A fitted model's guesses for possibly hypothetical materials (not first-principles results)

We ran ML-LDA on Ca1 Er1 Hg2 (311) [Fm-3m] and found that its work function is 3.41 eV.
We ran ML-r²SCAN on largely disordered Ni3Sr on top of a-Al2O3 (remark: a learned potential made the glass) and found that its W_sep (unrelaxed) is 2.61 J/m².
We ran ML-r2SCAN+rVV10 on SiO2(110) (I-42d) on top of TeO2(110) (P41212) (remark: this method failed a lab check) and found that its work per unit area to separate the interface into two free surfaces is 1.69 J/m².
We ran ML-HSE on As1 N2 O8 Sb1 [I4122] and found that its predicted E_gap is 4.06 eV.